Surrogate-model predictions

formula & space group & case & functional & E_bind (energy released on pairing) for (Cd_Hf-Li_i)^-1 from Cd_Hf^-2 + Li_i^+1 [eV] \\
\hline
monoclinic HfO2 & P21/c & Cd on Hf's site next to interstitial Li & ML-HSE & 1.03 \\